Machine-learning estimates, not calculations

{"compound": "alpha-quartz SiO2", "space_group": "P3221", "system": "As on the Si sublattice next to a single Fe interstitial", "method": "ML-HSE06", "remark": "shallow levels aren't counted", "E_C − ε(+2/+1) [eV]": 6.22}
{"compound": "β-Si3N4", "space_group": "P63/m", "system": "As_N-Li_Si complex", "method": "estimated HSE06", "remark": "shallow levels aren't counted", "depth of the +1/0 level below the CBM [eV]": 4.08}
{"compound": "ferroelectric orthorhombic HfO2", "system": "vacant hafnium site beside aluminum substituting for hafnium", "method": "surrogate HSE06", "remark": "shallow levels aren't counted", "-2/-3 transition level relative to the CBM (downward) [eV]": 4.12}
{"compound": "monoclinic Ga2O3", "system": "N on O's site next to interstitial O", "method": "surrogate HSE06", "remark": "shallow levels aren't counted", "0/-1 level below the conduction band minimum [eV]": 1.64}
{"compound": "silicon-I", "system": "interstitial hydrogen atom neighboring an interstitial vanadium atom", "method": "ML-HSE", "remark": "shallow levels aren't counted", "E_CBM - E(0/+1) [eV]": 0.49}
{"compound": "3C-SiC", "system": "Cl occupying one C site in the first coordination shell of one N atom in place of a host C atom", "method": "ML-predicted HSE06", "remark": "shallow levels aren't counted", "distance of the +2/+1 level below the conduction band [eV]": 0.28}
{"compound": "α-Al2O3", "system": "C_O substitutional defect and a single O interstitial on neighbouring sites", "method": "ML-estimated HSE06", "remark": "shallow levels aren't counted", "energy of the +2/+1 transition below the conduction band bottom [eV]": 5.1}
{"compound": "w-AlN", "system": "Sb on Al's site next to interstitial Li", "method": "ML-HSE06", "remark": "shallow levels aren't counted", "E_C − ε(+3/+1) [eV]": 2.72}